Machine-learning estimates, not calculations

We ran ML-estimated r2SCAN+rVV10 on P63/mmc Ti(0001) on Cmc21 MoP2(021) and found that its work of separation W<sub>sep</sub> is 4.3 J/m2.

We ran ML-estimated r2SCAN+rVV10 on Cmcm YGe3(021) on P63/mmc Sr(10-10) and found that its work of separation W<sub>sep</sub> is 1.8 J/m2.

When Ir (001)/LaPO<sub>4</sub> (001) is calculated with ML-estimated r2SCAN+rVV10 (remark: this method failed a lab check: a work of adhesion's change between two substrates), the work of separation W<sub>sep</sub> is 0.9 J/m2.

We ran ML-estimated r2SCAN+rVV10 on Pnma TiB (001)/P6/mmm VB<sub>2</sub> (10-12) and found that its work of separation W<sub>sep</sub> is 6.5 J/m2.

We ran ML-estimated r2SCAN+rVV10 on Pm-3m RuAl(100) on P63/m Si3N4(10-10) (remark: this method failed a lab check: work of separation) and found that its work of separation W<sub>sep</sub> is 3.7 J/m2.

When Ta (110)/LaScO<sub>3</sub> (010) is calculated with ML-estimated r2SCAN+rVV10 (remark: this method failed a lab check: a work of adhesion's change between two substrates), the work of separation W<sub>sep</sub> is 2 J/m2.

When P6<sub>3</sub>/mmc WSe<sub>2</sub> (0001)/I-42d AgInSe<sub>2</sub> (110) is calculated with ML-estimated r2SCAN+rVV10, the work of separation W<sub>sep</sub> is 0.2 J/m2.

When I4/mcm TiSb2(101) on P63mc InN(10-10) is calculated with ML-estimated r2SCAN+rVV10 (remark: this method failed a lab check: work of separation), the work of separation W<sub>sep</sub> is 1.8 J/m2.

We ran ML-estimated r2SCAN+rVV10 on Cmcm Ta3N5(001) on P-3m1 Cs2PtC2(10-10) and found that its work of separation W<sub>sep</sub> is 0.9 J/m2.

When Ce(001) on N-ended TaN(11−21) (ε-TaN structure) is calculated with ML-estimated r2SCAN+rVV10 (remark: this method has passed no lab check, and failed one on pairs that react), the work of separation W<sub>sep</sub> is 3.5 J/m2.

When R-3m NaHF<sub>2</sub> (11-20)/P-3m1 BaMg<sub>2</sub>As<sub>2</sub> (0001) is calculated with ML-estimated r2SCAN+rVV10, the work of separation W<sub>sep</sub> is 0.7 J/m2.

We ran ML-estimated r2SCAN+rVV10 on Fm-3m Cu(111) on P42/mnm IrO2(100) and found that its work of separation W<sub>sep</sub> is 2.6 J/m2.

When R-3 Pd<sub>20</sub>Te<sub>7</sub> (11-20)/R-3c Zr<sub>3</sub>O (10-11) is calculated with ML-estimated r2SCAN+rVV10, the work of separation W<sub>sep</sub> is 3.7 J/m2.

When Pm-3m HoTl (110)/Fmmm Rb<sub>2</sub>P<sub>3</sub> (111) is calculated with ML-estimated r2SCAN+rVV10 (remark: this method failed a lab check: work of separation), the work of separation W<sub>sep</sub> is 1 J/m2.

We ran ML-estimated r2SCAN+rVV10 on P-6m2 NbN (10-10)/Fm-3m HfN (100) and found that its work of separation W<sub>sep</sub> is 2.7 J/m2.

When Pm-3m TmTl (110)/Cmcm ScGe (001) is calculated with ML-estimated r2SCAN+rVV10, the work of separation W<sub>sep</sub> is 1.9 J/m2.

We ran ML-estimated r2SCAN+rVV10 on Fm-3m TiN(100) on Cmcm LaRh(111) and found that its work of separation W<sub>sep</sub> is 1.5 J/m2.

When P-3m1 HfTe<sub>2</sub> (0001)/C2/m Ni<sub>3</sub>Sn<sub>4</sub> (001) is calculated with ML-estimated r2SCAN+rVV10, the work of separation W<sub>sep</sub> is 0.6 J/m2.

We ran ML-estimated r2SCAN+rVV10 on Fd-3m Ge (110)/R-3m KSmS<sub>2</sub> (10-14) and found that its work of separation W<sub>sep</sub> is 0.6 J/m2.

We ran ML-estimated r2SCAN+rVV10 on Pm-3n Nb<sub>3</sub>Sn (111)/P6<sub>3</sub>/mmc C (0001) and found that its work of separation W<sub>sep</sub> is 0.9 J/m2.

We ran ML-estimated r2SCAN+rVV10 on C2/m NbAs<sub>2</sub> (20-1)/R-3m AgInO<sub>2</sub> (01-12) (remark: this method failed a lab check: work of separation) and found that its work of separation W<sub>sep</sub> is 1.5 J/m2.

When Fm-3m LaSe(100) on I-42d CdSiAs2(110) is calculated with ML-estimated r2SCAN+rVV10 (remark: this method failed a lab check: work of separation), the work of separation W<sub>sep</sub> is 1.4 J/m2.

When Fddd TiGe<sub>2</sub> (010)/Pm-3m HoRh (110) is calculated with ML-estimated r2SCAN+rVV10, the work of separation W<sub>sep</sub> is 2.6 J/m2.

We ran ML-estimated r2SCAN+rVV10 on R-3m B<sub>13</sub>C<sub>2</sub> (0001)/Pm-3m VIr<sub>3</sub> (111) and found that its work of separation W<sub>sep</sub> is 5.8 J/m2.